crystal, functional, remark, formation energy [eV/atom]
non-crystalline aluminum silicon lanthanum oxynitride (Al0.55Si0.37La0.08O0.757N0.619), ML-r2SCAN+rVV10, a learned potential made the glass, -2.3
non-crystalline Hf0.74Nb0.17Ta0.09O2.13, ML-r2SCAN+rVV10, a learned potential made the glass, -3.5
non-crystalline N0.55Li0.34H0.11 (ρ = 2.869 g/cm³), ML-r2SCAN+rVV10, a learned potential made the glass, -0.3
non-crystalline Hf0.57C0.19N0.13H0.11 (ρ = 2.433 g/cm³), ML-r2SCAN+rVV10, a learned potential made the glass, -0.7